Surrogate-model predictions

With estimated r2SCAN+rVV10, we obtain for half-Heusler LiAlSi(100)/orthorhombic RuP2(101) an ideal work of separation of 2.63 J m-2.
With estimated r2SCAN+rVV10, we obtain for orthorhombic Ca2Si(001)/rhombohedral MgTiO3(10-14) an ideal work of separation of 1.5 J m-2.
With estimated r2SCAN+rVV10, we obtain for cubic ZrC(100)/tetragonal HfH2(101) an ideal work of separation of 2.16 J m-2.
With estimated r2SCAN+rVV10, we obtain for monoclinic TiO(20-1)/tetragonal ZrAl3(001) an ideal work of separation of 2.19 J m-2.
Calculations on R-3m PtTe(0001) on Pnnm Ti2Se(100) with estimated r2SCAN+rVV10 yield an ideal work of separation of 1.55 J m-2.
With estimated r2SCAN+rVV10, we obtain for monoclinic Co2Al9(001)/tetragonal PdHg(111) an ideal work of separation of 3.19 J m-2.
With estimated r2SCAN+rVV10, we obtain for cubic TmAu(111)/orthorhombic ScAlN2(010) [wurtzite (10-10)] (remark: this method failed a lab check: work of separation) an ideal work of separation of 2.2 J m-2.
Calculations on orthorhombic NiSi(001)/rhombohedral SrCeN2(10-14) with estimated r2SCAN+rVV10 (remark: this method failed a lab check: work of separation) yield an ideal work of separation of 1.95 J m-2.